ML estimates for known or invented materials (not simulated directly):

We ran ML-r2SCAN on trigonal LaZn3In (space group P3) and found that its shear modulus G is 35.2 GPa.
We ran ML-r2SCAN on a neutral missing titanium atom in tetragonal Ca3Ti2O7 (space group I4/mmm) (in the titanium-rich limit) and found that its formation enthalpy is 14.23 eV.